# Values estimated by a neural network (not first-principles results)

Formula	Symmetry	Theory	Result
tetragonal BaLa2Pt2	I4/mmm	ML-r2SCAN	interband contribution to ε2 at 1.5 eV 18
triclinic Ra2MnUO6	P-1	ML-r²SCAN+U	estimated smallest valence-to-conduction band separation at the same k-point 1.4 eV
trigonal Y3LaSe6	P-3c1	ML-r2SCAN	widest gap in the phonon density of states 2 cm⁻¹
LaVTe4	I41/amd	ML-r2SCAN	total intensity of the IR-active modes 1172 km/mol
monoclinic CuNi(SeO4)2	P2_1/c	ML-r2SCAN	phonon contribution to the Helmholtz free energy (T = 1000 K) -204 meV atom⁻¹
orthorhombic Hf9Zr2MoC12	Cmmm	ML-r2SCAN	elastic modulus c11 519 GPa
monoclinic SnGeOF2	C2/m	ML-r²SCAN+rVV10 and r²SCAN	frequency of the strongest IR mode 499 cm⁻¹
Fm-3m PtIn2(111) on P63/mmc WSe2(0001)	-	ML-r²SCAN+rVV10	interfacial dipole 0.0 eV